These calculated values have been blurred a little, so none is exact.

The table lists the approximate r²SCAN+rVV10 with HSE06 band edges electron barrier height for Fm-3m Ir2P(111) on Fm-3m Be2C(111) (remark: this method failed a lab check: a barrier's change between two metals on one substrate) as 1.63 eV.
Going by approximate r²SCAN+rVV10 with HSE06 band edges, the electron barrier height for Pm-3m SrTl(110) on F-43m BeTe(110) (remark: this method failed a lab check: a barrier's change between two metals on one substrate) should be about 1.05 eV.
As for I-42d AgAlTe2 (110) with an I41md TaAs (001) overlayer (remark: this method failed a lab check: a barrier's change between two metals on one substrate), the electron barrier height with approximate r²SCAN+rVV10 with HSE06 band edges comes out at 1.61 eV.
For a system consisting of Au(111) on TeO2(101) (paratellurite structure), the approximate r²SCAN+rVV10 with HSE06 band edges electron barrier height is 2.3 eV.
The entry for PdSn3 on GaN(0001) (remark: this method failed its lab check) records the approximate r²SCAN with HSE06 band edges electron barrier height as 1.0 eV.
The approximate r²SCAN+rVV10 with HSE06 band edges result for the electron barrier height of monolayer GeS on Ru(10-11) (remark: the sheet didn't stay whole; this method failed a lab check: a barrier's change between two contacts, against spectra) is about 0.96 eV.
For the electron barrier height of amorphous Lu0.7Al0.3O1.5 on 4H-SiC (remark: a learned potential made the glass; this method failed a lab check: barrier for electrons), approximate r²SCAN with hybrid band edges yields 0.0 eV.
We report the approximate r²SCAN+rVV10 with HSE06 band edges electron barrier height for Ag(001) on Sr-ended SrZrO3(010) (orthorhombic perovskite structure) as about 2.1 eV.
We consider P41212 TeO2 (101) with a P-6m2 MoC (10-10) overlayer (remark: this method failed a lab check: a barrier's change between two metals on one substrate), for which the approximate r²SCAN+rVV10 with HSE06 band edges electron barrier height is about 2.04 eV.
Density functional theory with approximate r²SCAN with HSE06 band edges puts the electron barrier height for GaN (000-1) contacted by Ni3Ge (remark: this method failed its lab check) at about 1.55 eV.
This section concerns Si (100) contacted by Gd5Si3, with interfacial S (remark: this method failed its lab check; 4f levels left out), whose electron barrier height in approximate r²SCAN with HSE06 band edges is about -0.06 eV.
Note on Nb4N5 on 6H-SiC(0001) (remark: this method failed its lab check): electron barrier height with approximate r²SCAN with HSE06 band edges is 1.25 eV.
At the approximate r²SCAN with HSE06 band edges level, the electron barrier height for CdTe (001) contacted by LaIr2 (remark: this method failed its lab check) is about -0.12 eV.
